Compound; Symmetry; Case; Method; Remark; IP [eV]
Bi₃YSe₆; P2₁/m; (101) facet, from the bulk band edges; ML-r²SCAN+rVV10; -; 5.41
Rb₂CaZn₂O₄; C2/m; (100) facet, from the bulk band edges; ML-r2SCAN meta-GGA; -; 3.06
LiGdGe₁₄Te₉Se₇; R-3m; (0001) facet, from the bulk band edges; ML-HSE06 hybrid DFT; -; 4.47
Sr₂VO₄F; Pbcm; (010) facet, from the bulk band edges; ML-HSE06 hybrid DFT; -; 6.88
La2CrF6; P-31m; (10-12) surface, from the bulk band edges; ML-r2SCAN meta-GGA; -; 3.55
LaPrV₁₄O₃₈; P321; (10-10) facet, from the bulk band edges; ML-r2SCAN meta-GGA; 4f levels left out; 9.26
Rb₂MoSe₄; Pnma; (100) facet, from the bulk band edges; ML-HSE06 hybrid DFT; -; 5.19
lutetium fluoride (LuF₃); P6₃cm; (10-10) facet, from the bulk band edges; ML-r2SCAN meta-GGA; -; 9.38